Approximate values from a learned model

ML-r²SCAN with HSE06 band edges run on yttrium monotelluride/AlGaN2(0001) Schottky contact (remark: this method failed a lab check) finished: barrier height ΦBn = 0.9 eV
ML-r²SCAN+rVV10 run on Rb2CdCl2F2 in I4/mmm finished: ΔEf = -2.4 eV/atom